Machine-learning estimates for materials that may not exist:

amorphous Bi59Zr24Si17 oxynitride with 47% N | ML-r2SCAN with HSE06's shift (remark: a learned potential made the glass; this method failed a lab check) | estimated Tauc optical gap: 2.6 eV
Sn–Si–Sb–Te glass (5 at.% Sn, 21 at.% Si, 9 at.% Sb and 65 at.% Te) | ML-r2SCAN with HSE06's shift (remark: a learned potential made the glass; this method failed a lab check) | estimated Tauc optical gap: 0.9 eV
amorphous Si93Zr7 oxynitride with 42% N | ML-r2SCAN with HSE06's shift (remark: a learned potential made the glass; this method failed a lab check) | estimated Tauc optical gap: 4.1 eV
amorphous Si58Al26B16 oxynitride with 32% N | ML-r2SCAN with HSE06's shift (remark: a learned potential made the glass; this method failed a lab check) | estimated Tauc optical gap: 5.5 eV
SnWInGaOx glass (Sn:W:In:Ga = 35:23:22:20) | ML-r2SCAN with HSE06's shift (remark: a learned potential made the glass; this method failed a lab check) | estimated Tauc optical gap: 3.6 eV
TiYSiPbOx glass (Ti:Y:Si:Pb = 35:29:21:15) | ML-r2SCAN with HSE06's shift (remark: a learned potential made the glass; this method failed a lab check) | estimated Tauc optical gap: 4.1 eV
amorphous Si73Ti13P10B4 oxide | ML-r2SCAN with HSE06's shift (remark: a learned potential made the glass; this method failed a lab check) | estimated Tauc optical gap: 4.9 eV
amorphous Bi59Zr29Ta12 oxide | ML-r2SCAN with HSE06's shift (remark: a learned potential made the glass; this method failed a lab check) | estimated Tauc optical gap: 3.6 eV
Hf-Al-O-N glass (cation ratio Hf:Al = 93:7, N/(N+O) = 0.35) | ML-r2SCAN with HSE06's shift (remark: a learned potential made the glass; this method failed a lab check) | estimated Tauc optical gap: 3.6 eV
amorphous Al39Zr24Si20Co17 oxide | ML-r2SCAN with HSE06's shift (remark: a learned potential made the glass; this method failed a lab check) | estimated Tauc optical gap: 4.8 eV
Ge–Te–S glass (17 at.% Ge, 21 at.% Te and 62 at.% S) | ML-r2SCAN with HSE06's shift (remark: a learned potential made the glass; this method failed a lab check) | estimated Tauc optical gap: 1.4 eV
amorphous Pb60Nb36Pd4 oxide | ML-r2SCAN with HSE06's shift (remark: a learned potential made the glass; this method failed a lab check) | estimated Tauc optical gap: 3.4 eV
amorphous La48Co46Ge6 oxide | ML-r2SCAN with HSE06's shift (remark: a learned potential made the glass; this method failed a lab check) | estimated Tauc optical gap: 4.1 eV
amorphous Zr63Nb37 oxide | ML-r2SCAN with HSE06's shift (remark: a learned potential made the glass; this method failed a lab check) | estimated Tauc optical gap: 4.4 eV
LaSiAlOx glass (La:Si:Al = 47:30:23) | ML-r2SCAN with HSE06's shift (remark: a learned potential made the glass; this method failed a lab check) | estimated Tauc optical gap: 6.1 eV
ZrBaOx glass (Zr:Ba = 69:31) | ML-r2SCAN with HSE06's shift (remark: a learned potential made the glass; this method failed a lab check) | estimated Tauc optical gap: 5.2 eV
Ge–As–S glass (10 at.% Ge, 14 at.% As and 76 at.% S) | ML-r2SCAN with HSE06's shift (remark: a learned potential made the glass; this method failed a lab check) | estimated Tauc optical gap: 2.4 eV
amorphous Ga55W37S8 | ML-r2SCAN with HSE06's shift (remark: a learned potential made the glass; this method failed a lab check) | estimated Tauc optical gap: 2.2 eV
Sn–Ge–Te–S glass (11 at.% Sn, 46 at.% Ge, 13 at.% Te and 30 at.% S) | ML-r2SCAN with HSE06's shift (remark: a learned potential made the glass; this method failed a lab check) | estimated Tauc optical gap: 0.5 eV
Si-Ca-B-O-N glass (cation ratio Si:Ca:B = 52:37:11, N/(N+O) = 0.39) | ML-r2SCAN with HSE06's shift (remark: a learned potential made the glass; this method failed a lab check) | estimated Tauc optical gap: 5.1 eV
Ti–Se glass (18 at.% Ti and 82 at.% Se) | ML-r2SCAN with HSE06's shift (remark: a learned potential made the glass; this method failed a lab check) | estimated Tauc optical gap: 1.4 eV
amorphous Ta48Al31Ba21 oxide | ML-r2SCAN with HSE06's shift (remark: a learned potential made the glass; this method failed a lab check) | estimated Tauc optical gap: 5.1 eV
Ge–As–Sb–Se glass (44 at.% Ge, 18 at.% As, 6 at.% Sb and 32 at.% Se) | ML-r2SCAN with HSE06's shift (remark: a learned potential made the glass; this method failed a lab check) | estimated Tauc optical gap: 0.6 eV
AlSiTeHfOx glass (Al:Si:Te:Hf = 36:36:18:10) | ML-r2SCAN with HSE06's shift (remark: a learned potential made the glass; this method failed a lab check) | estimated Tauc optical gap: 4.6 eV
Ge–Te–Se glass (21 at.% Ge, 72 at.% Te and 7 at.% Se) | ML-r2SCAN with HSE06's shift (remark: a learned potential made the glass; this method failed a lab check) | estimated Tauc optical gap: 0.7 eV
BNbSiOx glass (B:Nb:Si = 58:24:18) | ML-r2SCAN with HSE06's shift (remark: a learned potential made the glass; this method failed a lab check) | estimated Tauc optical gap: 4.7 eV
Zr-Ba-O-N glass (cation ratio Zr:Ba = 90:10, N/(N+O) = 0.16) | ML-r2SCAN with HSE06's shift (remark: a learned potential made the glass; this method failed a lab check) | estimated Tauc optical gap: 3.8 eV
Ga–Sb–S glass (16 at.% Ga, 48 at.% Sb and 36 at.% S) | ML-r2SCAN with HSE06's shift (remark: a learned potential made the glass; this method failed a lab check) | estimated Tauc optical gap: 0.6 eV
zirconium tungsten oxide glass (W/(Zr+W) = 0.23) | ML-r2SCAN with HSE06's shift (remark: a learned potential made the glass; this method failed a lab check) | estimated Tauc optical gap: 4.2 eV
amorphous As41In14Se45 | ML-r2SCAN with HSE06's shift (remark: a learned potential made the glass; this method failed a lab check) | estimated Tauc optical gap: 1.2 eV
BSiZrOx glass (B:Si:Zr = 50:42:8) | ML-r2SCAN with HSE06's shift (remark: a learned potential made the glass; this method failed a lab check) | estimated Tauc optical gap: 6.4 eV
amorphous Ge31Mg55S14 | ML-r2SCAN with HSE06's shift (remark: a learned potential made the glass; this method failed a lab check) | estimated Tauc optical gap: 1.6 eV